Compound	Symmetry	Method	Reflectance at the dip [%]
Nb2RhSi2	P4/mbm	ML-DFT (r2SCAN)	47.9
BaSrZn	I4mm	ML-DFT (r2SCAN)	43.4
Y4ZnC2S	P-6m2	ML-DFT (r2SCAN)	32.7
Zn4TiO5	P63/mmc	ML-DFT (r2SCAN)	10.2
LaPd4Bi	Cmmm	ML-DFT (r2SCAN)	43.8
BZr2AgN	P4/mmm	ML-DFT (r2SCAN)	42.6
ScAl3Zn4	P4/mmm	ML-DFT (r2SCAN)	62.0
CaZn2Si	Amm2	ML-DFT (r2SCAN)	47.1
BaCu3Si2	Imma	ML-DFT (r2SCAN)	41.7
CaCuGa3	I4mm	ML-DFT (r2SCAN)	52.6
Al2Ni2Pt	P4/mbm	ML-DFT (r2SCAN)	45.6
La4CuZn2	P-1	ML-DFT (r2SCAN)	58.2
SrCoAl	P-3m1	ML-DFT (r2SCAN)	44.1
Ca2GaIr3	R-3m	ML-DFT (r2SCAN)	59.8
PtTi2Se	Cmcm	ML-DFT (r2SCAN)	41.0
La3CrZn2	P4/mmm	ML-DFT (r2SCAN)	55.6
CeOsCu	P4/nmm	ML-DFT (r2SCAN)	53.2
Ca2Mg25In2Cu2Ni4	I4mm	ML-DFT (r2SCAN)	71.1
Si4NiSn2	Cmmm	ML-DFT (r2SCAN)	56.4
LaCaInAu2	I-4m2	ML-DFT (r2SCAN)	44.2
LiTiB12	Fm-3m	ML-DFT (r2SCAN)	23.7
Pd5Pt4Si4	I4/m	ML-DFT (r2SCAN)	46.2
Na2PuSnSe4	P2/m	ML-r2SCAN+rVV10	21.4
Sr6Li2Ta3Ge6	P-4m2	ML-DFT (r2SCAN)	37.4
Pd2Cu3Al3	Pmmm	ML-DFT (r2SCAN)	40.5
NdSi4Sb	F-43m	ML-DFT (r2SCAN)	51.3
Mg3NbPt12	P4/mmm	ML-DFT (r2SCAN)	60.1
Pt2TiIn	Pmmn	ML-DFT (r2SCAN)	46.2
La7In3Sn7Pd20	Pm	ML-DFT (r2SCAN)	43.1
LaHfRu2Al	I-4m2	ML-DFT (r2SCAN)	51.6
In8AgPt2	Immm	ML-DFT (r2SCAN)	68.8
Zn3Cr2InN5	Pmn21	ML-DFT (r2SCAN)	26.0